Neither calculated nor measured, every value below is a machine-learned model's estimate of what the named method would find. Some random noise has been added.

If estimated r2SCAN+rVV10 is used for the Nb(110)/Ti2N(111) (anti-rutile structure) boundary decorated with an amount of F equivalent to 0.94 ML (remark: this method has passed no lab check, and failed one on pairs that react), the resulting work of separation after relaxation is 1.3 J/m2.
Checked the estimated r2SCAN relaxed work of separation (impurity left on the energetically preferred surface) for a film of Pt3Sn(111) on CaF2(111) (fluorite structure) with 13.5 atoms/nm² of Cl at the interface (remark: not checked against measurements) and got about 0.1 J/m².
As for Mg(0001)/LiF(110) (rock salt structure) with 1.2e15 atoms/cm² of C between film and substrate (remark: not checked against measurements), the impurity-modified work of separation with estimated r2SCAN comes out at about 1.0 J/m².
Note that the estimated r2SCAN work of separation for Co(0001) deposited over Ti at 1/4 monolayer coverage on Ti-ended PbTiO3(100) (tetragonal perovskite structure) (remark: not checked against measurements) is 2.78 J/m².
Method: estimated r2SCAN+rVV10; property: relaxed film-substrate work of separation; structure: an overlayer of Ni(001) on HfO2(101) (tetragonal zirconia structure) with H at an areal density of 11.1 nm^-2 at the buried interface (remark: this method failed a lab check: a work of adhesion's change between two substrates); value: about 1.1 J/m².
For the relaxed work of adhesion of Pb(001)/Ti-ended Ti2AlC(0001) (211 MAX structure) with an amount of C equivalent to 0.88 ML between film and substrate (remark: this method has passed no lab check, and failed one on pairs that react), estimated r2SCAN+rVV10 yields 1.6 J/m2.
As for Ag(111) on C-ended WC(0001) (tungsten carbide structure) with 2.0e14 atoms/cm² of F between them (remark: this method has passed no lab check, and failed one on pairs that react), the relaxed work of separation (cost per unit area of detaching the film, with the impurity on the more favourable face) with estimated r2SCAN+rVV10 comes out at 1.87 J/m².
The estimated r2SCAN+rVV10 prediction for the relaxed work of adhesion of Pt(111) on TiSi-ended Mn5Si3-type Ti5Si3(0001) with B at 4.2 atoms per nm² trapped beneath the film (remark: this method has passed no lab check, and failed one on pairs that react) is 4.16 J/m2.
The estimated r2SCAN+rVV10 prediction for the work of separation (relaxed separated slabs minus the joined interface, per unit area, with the impurity on its preferred side) of the Sb(0001)/TaN-ended Ta2N(-12-11) (ε-Fe2N structure) boundary decorated with S at an areal density of 5.9 nm^-2 (remark: this method has passed no lab check, and failed one on pairs that react) is 0.36 J/m².
Going by estimated r2SCAN+rVV10, the interfacial work of separation (both surfaces relaxed, impurity retained by the one that binds it more strongly) for Sn(100) bonded to B-ended HfB2(0001) (aluminium diboride structure) with F at an areal density of 2.9 nm^-2 in between (remark: this method has passed no lab check, and failed one on pairs that react) should be about 2.08 J/m2.
Within the estimated r2SCAN+rVV10 approximation, the relaxed work of separation for the Tl(0001)/MgF2(101) (rutile structure) junction incorporating F at 1.30 monolayer coverage (remark: this method failed a lab check: a work of adhesion's change between two substrates) takes the value 0.7 J/m2.
This section concerns the Ag(111)-on-Ta3N5(011) (pseudobrookite structure) interface carrying 1.2e15 Al atoms per square centimetre (remark: not checked against measurements), whose interfacial work of separation (both surfaces relaxed, impurity retained by the one that binds it more strongly) in estimated r2SCAN is 1.6 J/m2.
We consider the Pt(111)/Ti-ended 211 MAX-type Ti2AlC(0001) stack with S impurities at 1.2e15 cm⁻² between the layers (remark: not checked against measurements), for which the estimated r2SCAN relaxed work of separation is 1.1 J/m2.
The predicted work of separation after relaxation for Co(0001) on PtCoO2(01-12) (delafossite structure) with 4.3e14 F atoms per square centimetre between them (remark: not checked against measurements), using estimated r2SCAN, is 1.4 J/m².
Estimated r2SCAN | a film of Ru(0001) on rock salt-type LiF(001) with 1.3e15 Cl atoms per square centimetre at the interface (remark: not checked against measurements) | interfacial work of separation (both surfaces relaxed, impurity retained by the one that binds it more strongly) | 0.11 J/m2
We report the estimated r2SCAN interfacial work of separation (both surfaces relaxed, impurity retained by the one that binds it more strongly) for the interface between In(101) and Al-ended Ti2AlN(0001) (211 MAX structure) containing N at 7.3 atoms per nm² (remark: not checked against measurements) as 0.7 J/m2.
The estimated r2SCAN data give the relaxed work of separation (cost per unit area of detaching the film, with the impurity on the more favourable face) for the Re(0001)-on-CrB-type VB(111) interface carrying S at an areal density of 10.5 nm^-2 (remark: not checked against measurements) as about 1.2 J/m².
